# Neural-network predictions for possibly hypothetical materials

Ti3La4WS8 (space group I4/mmm) by ML-DFT-r2SCAN => cohesive energy E_c 5.68 eV per atom
FePt9Y2 (space group P4/mmm) by ML-DFT-r2SCAN => ω_p,min 3.12 eV
Au3K2CsAs2 (space group I213) by ML-r2SCAN+rVV10 => vibrational free energy at 600 K -259 meV/atom
LiY3Se2 (space group Immm) by ML-DFT-r2SCAN => Young modulus 89 GPa
Al10Ca7 (space group R-3m) by ML-DFT-r2SCAN => K 46 GPa
Hf2Fe2CoIrAl2 (space group P-4m2) by ML-DFT-r2SCAN => predicted direct-gap volume deformation potential a_V -0.53 eV
Mg2Au6ZnAl (space group C2/m) by ML-DFT-r2SCAN => ρ_0λ product 13.0 ×10⁻¹⁶ Ω m²
SrBa2Ge2 (space group P21/c) by ML-DFT-r2SCAN => CIELAB lightness 71.0
NiCr2ZnPr2O8 (space group P21), 300 K by ML-r2SCAN+U => isochoric heat capacity per unit volume 2.85 MJ/(m³ K)
Os2ZrSc (space group P4/mmm) by ML-DFT-r2SCAN (remark: probably metallic, and in good metals electrons carry most of the heat) => κ_min 0.90 W/mK
AuPb2KO2 (space group Pnnm) by ML-DFT-r2SCAN => κ_min 0.330 W/mK
NdV4Ag3P3O18 (space group P1), at 300 K by ML-r2SCAN+U => heat-carrier mean free path (median) 7.9 nm
Ga8Pd3Tm3 (space group Immm) by ML-DFT-r2SCAN => small-sphere absorption in water over the 400–700 nm range 12.0 μm²/μm³
W4ZrYCsO16 (space group P3m1) by ML-DFT-r2SCAN => elastic stiffness constant C33 47 GPa
PrCsSe2 (space group R-3m) by ML-r2SCAN+rVV10 (remark: 4f moments left out) => net magnetic moment μ 0.000 μ_B/atom
Mn3Li2SiO6 (space group C2/m) by ML-r2SCAN shifted to the HSE06 gap => Abbe number (ν_d) 38.8
Rb2KNi2F7 (space group I4/mmm) by ML-r2SCAN+U => predicted min. direct gap 5.29 eV
amorphous Sn51In40Al9 oxide by ML-r2SCAN with HSE06's shift (remark: a learned potential made the glass; this method failed a lab check) => index of refraction at 633 nm 2.064
CuGeS3 (space group C2/m), 300 K by ML-r2SCAN+rVV10 => C_v-weighted anharmonic phonon linewidth as % of frequency 1.38
Mn8Cu4Dy (space group I4/mmm) by ML-DFT-r2SCAN => ρλ along the worst axis 37.3 ×10⁻¹⁶ Ω m²
Na4Cu3Br10 (space group I4/mmm) by ML-r2SCAN+rVV10 => cohesive energy E_c 2.85 eV per atom
Os3MnHo2 (space group R-3m) by ML-DFT-r2SCAN => solar absorptance of an opaque sample 35.5 %
Fe2Bi2Ge (space group C2/c) by ML-DFT-r2SCAN => R at λ = 450 nm 56.1 %
Ni22Sr8Sb14As (space group R3m) by ML-DFT-r2SCAN => −ε_1/ε_2 at 633 nm 0.17